Machine-learning estimates, not calculations

formula, symmetry, system, method, result
LiTaO3, R3c, "Ge migration by the interstitial mechanism, rhombohedral, charge -2", ML-estimated HSE06, rate-limiting migration barrier 0.99 eV
monoclinic HfO2, -, nearest-neighbor pair of a Sc_Hf substitution and N substituting for O, estimated HSE06, binding energy associated with N_O(-1) + Sc_Hf(-1) → N_O–Sc_Hf(-2) -0.4 eV